MnAl2V2SeO11 in Cmmm, at 300 K; ML-r2SCAN+U; median lifetime (heat carriers) 8.6 ps
Si2B11P in Cm, temperature: 300 K; ML-r2SCAN+rVV10; median lifetime (heat carriers) 71 ps